Estimates for ideal, clean interfaces

Within ML-predicted r2SCAN+rVV10, P6/mmm YB2(10-11) on P63/mmc InGaO3(0001) (remark: this method failed a lab check: work of separation) is found to have a work of separation of 2.55 J/m². Within ML-predicted r2SCAN+rVV10, ZnSe (110) [F-43m] on a ZnAl$_{2}$O$_{4}$ (100) [Fd-3m] substrate is found to have a work of separation of 1.78 J/m². Si$_{3}$N$_{4}$ (0001) (β-silicon nitride type) covered by In (101) was studied in ML-predicted r2SCAN+rVV10 (remark: this method failed its lab check), where its work of separation equals 0.93 J/m². CoSn (20-21) [P6/mmm] on a FePd (001) [P4/mmm] substrate was studied in ML-predicted r2SCAN+rVV10, where its work of separation equals 3.6 J/m². Within ML-predicted r2SCAN+rVV10, Sr(001) on B-ended ReB2(0001) (rhenium diboride structure) (remark: this method has passed no lab check, and failed one on pairs that react) is found to have a work of separation of 2.2 J/m². Within ML-predicted r2SCAN+rVV10, Cu$_{2}$HgSiTe$_{4}$ (001) [I-42m] on an AgGaSe$_{2}$ (101) [I-42d] substrate is found to have a work of separation of 0.46 J/m². I4/mmm Y2BiO2(001) on Pnma Ir2Si(100) was studied in ML-predicted r2SCAN+rVV10, where its work of separation equals 3.17 J/m². Within ML-predicted r2SCAN+rVV10, TaIrTe$_{4}$ (001) [Pmn2$_{1}$] on a SrTa$_{2}$O$_{6}$ (101) [Pnma] substrate (remark: this method failed a lab check: work of separation) is found to have a work of separation of 0.43 J/m².